crystalline RuC on SiO₂ by ML-DFT (r2SCAN) (remark: a learned potential made the glass; this method failed a lab check) => eWF 4.36 eV
Rb₂Te₃ (Immm, #71), Teᵢ, defect formation energy minimized over growth conditions by ML-r2SCAN with HSE06 band edges (remark: further charges may be stable) => defect formation energy with EF halfway between the VBM and CBM 0.89 eV
CdSe–ZnSeTe (Te content 93.75%) heterointerface, strained to CdS₀.₄₃₇₅Se₀.₅₆₂₅ (110) by ML-HSE06 with spin–orbit coupling (remark: this method failed a lab check) => conduction band discontinuity ΔEc (positive if higher in ZnSe₀.₀₆₂₅Te₀.₉₃₇₅) 1.34 eV
Zr₇BeTe₁₂Rh₃ (Pm-3m, #221) by ML-DFT (r2SCAN) => intraband plasma frequency 2.24 eV
Bi₂TbO₄Cl (P4/mmm, #123), B_Tb by ML-hybrid DFT (HSE06) (remark: further charges may be stable; 4f levels left out) => charge-state transition level (0/1+) referenced to the VBM 0.53 eV
Sc₄Y₂Ge₇Te₉Se₈ (P-3c1, #165), S_Te, defect formation energy minimized over growth conditions by ML-r2SCAN with HSE06 band edges (remark: further charges may be stable) => defect formation energy with EF halfway between the VBM and CBM 0.12 eV
CsLi4NbO5 (P-1) by ML-DFT (r2SCAN) (remark: without LO-TO splitting) => highest-frequency Γ mode without LO–TO splitting 795 cm-1
(031) Cd₃ZnLi₃KH₁₂ surface (Pnma, #62), from the bulk band edges by ML-DFT (r2SCAN) => ionization potential 5.41 eV
Al₀.₂₅Ga₀.₇₅As₀.₇₅Sb₀.₂₅–GaAsP (P content 18.75%) heterointerface, strained to GaAs (001) by ML-HSE06 with spin–orbit coupling (remark: this method failed a lab check) => valence band discontinuity ΔEv (positive if higher in Al₀.₂₅Ga₀.₇₅As₀.₇₅Sb₀.₂₅) 0.32 eV
BaCaLa2Co2Si4 (C2) by ML-DFT (r2SCAN) => B0 55 GPa
LiSr3Al (Cmcm), (112) surface by ML-DFT (r2SCAN) => vacuum work function 2.62 eV
GaNaO₂ (Cm, #8) by ML-r2SCAN, without spin-orbit coupling, over all directions => CBM effective mass 0.38 m_0
amorphous 77.3PbO–22.7Bi₂O₃ (mol%) by ML-r2SCAN+rVV10 (remark: a learned potential made the glass) => Young's modulus E 30.1 GPa
AgNi on ZrO₂ by ML-DFT (r2SCAN) (remark: a learned potential made the glass; this method failed a lab check) => eWF 4.08 eV
(21-30) RhInO₃ surface (P31m, #157), from the bulk band edges by ML-DFT (r2SCAN) => ionization potential 5.34 eV
Pb₂BiYO₈ (F222, #22) by ML-r2SCAN+U => B0 134 GPa
Zn₅Mo₃ (Cmmm, #65) by ML-DFT (r2SCAN) => shear modulus 71 GPa
MgO₂H₂ (C2/c, #15) by ML-DFT (r2SCAN) => formation energy -1.83 eV atom⁻¹
AlGaAs (Al content 75%)–InGaAs (In content 43.75%) heterointerface, strained to GaAs (001) by ML-HSE06 with spin–orbit coupling (remark: this method failed a lab check) => valence band discontinuity ΔEv (positive if higher in Al₀.₇₅Ga₀.₂₅As) -0.59 eV
AlAsSb (Sb content 25%)–InAlAs (In content 93.75%) heterointerface, strained to InP (001) by ML-HSE06 with spin–orbit coupling (remark: this method failed a lab check) => valence band discontinuity ΔEv (positive if higher in AlAs₀.₇₅Sb₀.₂₅) -0.24 eV
Al₄ZnSe₇ (P1, #1) by ML-HSEsol (remark: without LO-TO splitting) => highest-frequency Γ mode without LO–TO splitting 412 cm-1
CaAs₂O₆ (P-31m, #162) by ML-DFT (r2SCAN) => CBM effective mass 0.48 m_0
AgNbO₃–K₀.₅Na₀.₅NbO₃ heterointerface, strained to Ba₀.₅Sr₀.₅TiO₃ (001) by an ML model of a dielectric-dependent hybrid with spin–orbit coupling (remark: this method failed a lab check) => conduction band discontinuity ΔEc (positive if higher in K₀.₅Na₀.₅NbO₃) 0.08 eV
C₂₁H₃₀AgF₆Ge (P-1, #2) by ML-r2SCAN+rVV10 => CBM effective mass 6.5 m_0
amorphous 65.4SnO₂–18.5In₂O₃–11.1ZnO–4.9Ga₂O₃ (mol%) by ML-r2SCAN+rVV10 (remark: a learned potential made the glass) => Young's modulus E 120 GPa
Sc6MoO12 (R-3), interstitial Sc by ML-DD-RSH-CAM (remark: further charges may be stable) => charge-state transition level (0/1+) referenced to the VBM 3.83 eV
amorphous Ge₆₃Se₁₆Te₂₁ by ML-r2SCAN+rVV10 (remark: a learned potential made the glass) => Young's modulus E 41.9 GPa
Sr₆SeS₅ (C2/m, #12), Fe_Sr, defect formation energy minimized over growth conditions by ML-r2SCAN+rVV10 with HSE06 band edges (remark: further charges may be stable) => defect formation energy with EF halfway between the VBM and CBM 1.49 eV
(021) Pd₅Ge surface (Cmmm, #65) by ML-DFT (r2SCAN) => r²SCAN ΔE_ads(H) -0.55 eV
TaNi2 on In2AsP(001) by ML-DFT (r2SCAN) => specific interface energy γi 0.69 J/m²
amorphous 26.9Ta₂O₅–50.7SiO₂–22.4Al₂O₃ (mol%) by ML-DFT (r2SCAN) (remark: a learned potential made the glass) => estimated band gap including tail states 3.75 eV
Sb2OS2 (P-1) by ML-r2SCAN and r2SCAN+rVV10 => εs 27.7